Approximate values from a learned model for real and hypothetical materials (not first-principles results)

When crystalline Ni₃Tc on top of a-HfSiO₄, with 4.5 interfacial O atoms per nm² is calculated with ML-r2SCAN (remark: a learned potential made the glass; this method failed a lab check), the WF_eff is 5.4 eV. When Pm-3n Mo3Si(110) on Pnma GeS(001) is calculated with ML-r2SCAN+rVV10 with HSE06 band edges (remark: this method failed a lab check), the electron injection barrier is 1.1 eV. When SrZn₂P₂(0001) [P3̄m1] grown on lanthanum ferrite (110) [Pnma] is calculated with ML-r2SCAN+rVV10 with HSE06 band edges, the valence band offset of SrZn₂P₂ with respect to LaFeO₃ is 2.2 eV. When an isolated Mn impurity in hexagonal zirconium (Zr) (P6₃/mmc, no. 194) is calculated with ML-r2SCAN, the solution energy E_sol (elemental solute reference) is 0.4 eV. When BaCu8SiAg5 (Pm) is calculated with ML-r2SCAN, the shear modulus μ is 28 GPa. We ran ML-r2SCAN with HSE06 band edges on a Cd antisite on the Zn site in tetragonal CdZn₄Te₅ (I4̄, no. 82) (optimal growth conditions for forming the defect) (remark: further charges may be stable) and found that its formation energy (E_F = E_g/2) is 0.1 eV. We ran ML-r2SCAN+rVV10 on orthorhombic Mg₂GaInSe₅ (Cmc2₁, no. 36) (300 K) and found that its κ_L (isotopically pure) is 1.7 W/m·K. We ran ML-r2SCAN+rVV10 with HSE06 band edges on a H vacancy defect in monoclinic Mg(C₄H₄N₂)(SCN) (P2₁, no. 4) (remark: further charges may be stable) and found that its charge-state transition level (0/−) referenced to the VBM is 2.9 eV. When cubic MnSeS (F4̄3m, no. 216) is calculated with ML-r2SCAN, the formation enthalpy is -0.7 eV per atom. We ran ML-r2SCAN on a neutral O vacancy defect in monoclinic bismuth metasilicate (Bi₂SiO₅) (P2₁/c, no. 14) (O-rich) and found that its defect formation energy is 3.9 eV. We ran ML-r2SCAN+U+rVV10 on K2CeV8CoO22 (P1) and found that its compression modulus is 47 GPa. We ran ML-r2SCAN+rVV10 on Pnnm CuSe2(010) on F-43m CdS(110) (remark: this method failed a lab check) and found that its work of separation (WoS) is 0.4 J/m^2.